Q: What does ML-r2SCAN+rVV10 shifted to the HSE06 gap give for C2H2AgClN2O2 (P2_12_12_1, no. 19)?
A: The birefringence (λ = 589 nm) is 0.201.

Task: estimate the ML-r2SCAN shifted to the HSE06 gap result for Au2Ra5O8 (P4_2nm, no. 102).
Answer: birefringence (λ = 589 nm) 0.171

Task: estimate the ML-r2SCAN+U shifted to the HSE06 gap result for KCo(SO4)2 (C2/m).
Answer: birefringence (λ = 589 nm) 0.229

Q: What does ML-r2SCAN shifted to the HSE06 gap give for Rb2TeO4 (Pbcn)?
A: The birefringence (λ = 589 nm) is 0.0196.

Task: estimate the ML-r2SCAN shifted to the HSE06 gap result for ordered Sc2Se1.2S1.8 (Pnma, no. 62).
Answer: birefringence (λ = 589 nm) 0.160

Task: estimate the ML-r2SCAN shifted to the HSE06 gap result for LiNp3GeS7 (P6_3, no. 173).
Answer: birefringence (λ = 589 nm) 0.063

Q: What does ML-r2SCAN shifted to the HSE06 gap give for BaZrP2O8 (R-3m, no. 166)?
A: The birefringence (λ = 589 nm) is 0.027.

Task: estimate the ML-r2SCAN+rVV10 shifted to the HSE06 gap result for Sr4Ba2Si3Po6S6 (P2_1/m, no. 11).
Answer: birefringence (λ = 589 nm) 0.40

Task: estimate the ML-r2SCAN+rVV10 shifted to the HSE06 gap result for C18H18CuN8O16 (P-1).
Answer: birefringence (λ = 589 nm) 0.37

Q: What does ML-r2SCAN+rVV10 shifted to the HSE06 gap give for Rb2CaMgSb2 (P-4m2)?
A: The birefringence (λ = 589 nm) is 0.086.

Task: estimate the ML-r2SCAN shifted to the HSE06 gap result for Rb6Si10O23 (P-62m, no. 189).
Answer: birefringence (λ = 589 nm) 0.0086

Q: What does ML-r2SCAN+U shifted to the HSE06 gap give for V3Zn2O8 (P6_3mc, no. 186)?
A: The birefringence (λ = 589 nm) is 0.53.